Note: every value here is a machine-learned estimate of the named method's result; none was calculated or measured. Some random noise has been added.

When the Sb(0001)/B-terminated HfB2(0001) interface after the addition of hydrogen at an areal density of 12.7 nm^-2 (remark: this method has passed no lab check, and failed one on pairs that react) is treated with estimated r²SCAN+rVV10, the work of separation is 0.5 J m⁻².
Result for the Pd_i-H_Ge complex in diamond-cubic Ge (Fd-3m), estimated DFT-HSE06 level, binding energy (positive if they attract) (between neutral defects): 2.4 eV.
The binding energy (positive if they attract) (between neutral defects) that estimated DFT-HSE06 assigns to a vacancy of Ca next to interstitial Au in CaF2 (Fm-3m) is 5.8 eV.
Turning to a Hf_{Zn}-Alᵢ pair in zinc telluride ZnTe, the estimated DFT-HSE06 pairing energy for neutral pair from neutral constituents (energy released on pairing) amounts to 0.83 eV.
With exchange and correlation described by estimated r²SCAN+rVV10, the relaxed adhesion energy (work per area to split the interface, minimized over which surface keeps the impurity) for baddeleyite-type ZrO2(001) covered first with an amount of silicon equivalent to 1.00 ML and then with Fe(110) (remark: this method failed a lab check: a work of adhesion's change between two substrates) is 1.4 J m⁻².
The pairing energy (positive = bound) for neutral defects for a complex of a vacant P site and substitutional vanadium on the Ga site in zinc-blende gallium phosphide, according to estimated DFT-HSE06, is 1.50 eV.
Note that the estimated DFT-HSE06 total cluster binding energy for a single Te2S2V defect in diamond-cubic germanium (Fd-3m) (remark: all defects neutral) is 8.9 eV.
According to estimated DFT-r2SCAN, the interface segregation energy (referenced to the dopant inside the semiconductor, negative if the best interface site attracts it) for zinc at a site normally held by Si in the interfacial region of Ti2N/SiGe(001) (remark: an idealized interface) equals -1.9 eV.
If estimated r²SCAN+rVV10 is used for a layer of TiN(001) on a substrate of MoB(112) with 7.8e14 atoms/cm² of nitrogen sandwiched between them (remark: this method has passed no lab check, and failed one on pairs that react), the resulting work of separation (relaxed separated slabs minus the joined interface, per unit area, with the impurity on its preferred side) is 2.5 J m⁻².
In this work, the binding energy (positive if they attract) (between neutral defects) for Br on Si's site next to interstitial Fe in zinc-blende SiGe (F-43m, an ordered alloy) at the estimated DFT-HSE06 level is 1.41 eV.
For reference, the estimated DFT-r2SCAN relaxed separation energy per unit area for the TiN(001)/Nb2O5(111) boundary decorated with boron at 0.59 monolayer coverage (remark: not checked against measurements) is 0.92 J m⁻².
Within estimated DFT-HSE06, the interstitial detachment energy (cost of moving the added interstitial far from the cluster, all species neutral) for the defect in Si-I made by adding a single aluminum interstitial to a dopant-vacancy complex of composition S3V comes to about 2.57 eV.
